Machine-learned estimates follow: all values approximate what the named method would give, and none is a calculation or measurement. Some random noise has been added.

For a system consisting of Ta2C(01-11) coated with Al3Sc(111), with 9.8 atoms of O per square nanometre at the boundary (remark: not checked against measurements), the ML-estimated r²SCAN film-substrate work of separation (including relaxation, with the impurity remaining on the surface where it is more stable) is 1.56 J m⁻².
The ML-estimated HSE number for the binding energy (positive if they attract) (between neutral defects) of a defect pair of an interstitial niobium atom and substitutional manganese in diamond cubic silicon is 2.62 eV.
Our ML-estimated HSE estimate of the attachment energy (one extra neutral interstitial joining a neutral cluster, positive if bound) for diamond-cubic Ge containing a single Mo interstitial attached to the vacancy-dopant cluster BiV is 2.8 eV.
Using ML-estimated r²SCAN, we find that the film-substrate work of separation (including relaxation, with the impurity remaining on the surface where it is more stable) for Ce(001)/Zr-terminated ZrB2(0001) with an amount of Al equivalent to 1.30 ML between film and substrate (remark: not checked against measurements) is 2.36 J m⁻².
The ML-estimated HSE value of the binding energy (positive if they attract) (between neutral defects) for the Mn interstitial complexed with the Cr interstitial (Mn<sub>i</sub>–Cr<sub>i</sub>) in α-quartz germania (P3<sub>1</sub>21) is 2.27 eV.
With exchange and correlation described by ML-estimated HSE, the complex binding energy (> 0 is attractive) for neutral pair from neutral constituents for interstitial Mo next to interstitial Ni in diamond cubic Si (Fd-3m) is 1.3 eV.
The ML-estimated r2SCAN+rVV10 number for the separation energy per unit area (after relaxation, impurity kept on the side that minimizes the energy) of the Cu3Au(111)/IrO2(101) junction incorporating a sheet density of 9.2e14 O atoms per cm² (remark: this method has passed no lab check, and failed one on pairs that react) is 2.48 J m⁻².
Going by ML-estimated HSE, the binding energy (positive if they attract) (between neutral defects) for the complex formed by a substitutional titanium impurity at the gallium site and a substitutional magnesium impurity at the gallium site in zinc-blende gallium phosphide should be 2.0 eV.
Using ML-estimated r²SCAN, we find that the relaxed separation work (lower of the values for leaving the impurity on the film or on the substrate) for the Ag(001)/Nb2O5(111) interface after the addition of 6.9 atoms of H per square nanometre (remark: not checked against measurements) is about 0.3 J m⁻².
